Estimated by a model fitted to DFT

Task: estimate the ML-estimated r²SCAN+rVV10 result for I4/mmm Bi2O2Se(112) on Fm-3m CdF2(111).
Answer: work of separation per unit area 0.6 J/m²

Q: What does ML-estimated r²SCAN+rVV10 give for SrZn$_2$P$_2$(0001) covered by Ag$_2$BaSnS$_4$(010)?
A: The work of separation per unit area is 0.5 J/m².

Q: What does ML-estimated r²SCAN+rVV10 give for YbPd(111) covered by Nb$_3$Sn(111)?
A: The work of separation per unit area is 3 J/m².

Q: What does ML-estimated r²SCAN+rVV10 give for Ag$_2$SO$_4$(001) covered by TaN(10-10) [P-62m] (remark: this method failed a lab check: work of separation)?
A: The work of separation per unit area is 2.6 J/m².

Q: What does ML-estimated r²SCAN+rVV10 give for P6422 TaSi2(10-11) on P6/mmm YSi2(11-20)?
A: The work of separation per unit area is 2.2 J/m².

Task: estimate the ML-estimated r²SCAN+rVV10 result for P63/mmc Sr(10-11) on P-3m1 MgBr2(0001) (remark: this method failed a lab check: work of separation).
Answer: work of separation per unit area 0.3 J/m²

Task: estimate the ML-estimated r²SCAN+rVV10 result for Ag$_2$BaGeS$_4$(001) covered by MgH$_2$(110).
Answer: work of separation per unit area 0.7 J/m²

Q: What does ML-estimated r²SCAN+rVV10 give for LaNi$_2$(111) covered by Ag(111)?
A: The work of separation per unit area is 2.1 J/m².

Q: What does ML-estimated r²SCAN+rVV10 give for KPrO$_2$(0001) covered by LaCuO$_2$(01-12)?
A: The work of separation per unit area is 0.7 J/m².

Q: What does ML-estimated r²SCAN+rVV10 give for HgCdTe$_2$(001) [zincblende (100)] covered by Pt(111) (remark: this method failed a lab check: work of separation)?
A: The work of separation per unit area is 1.2 J/m².

Q: What does ML-estimated r²SCAN+rVV10 give for t-HfO$_2$(001) covered by Nb$_3$Au(110) (remark: this method failed a lab check: work of separation)?
A: The work of separation per unit area is 2.7 J/m².

Q: What does ML-estimated r²SCAN+rVV10 give for Be(0001) covered by NbB(001)?
A: The work of separation per unit area is 3.7 J/m².

Task: estimate the ML-estimated r²SCAN+rVV10 result for cubic ZrO$_2$(111) covered by MgS(100).
Answer: work of separation per unit area 0.6 J/m²

Q: What does ML-estimated r²SCAN+rVV10 give for ZrTe(10-10) covered by body-centered cubic W(110)?
A: The work of separation per unit area is 1.9 J/m².

Q: What does ML-estimated r²SCAN+rVV10 give for I4/mmm Rb2CaH4(001) on P42/mcm AgTaF6(001)?
A: The work of separation per unit area is 0.8 J/m².

Q: What does ML-estimated r²SCAN+rVV10 give for Fm-3m Pt(110) on P-6m2 InSe(0001) (remark: this method failed a lab check: work of separation)?
A: The work of separation per unit area is 1.3 J/m².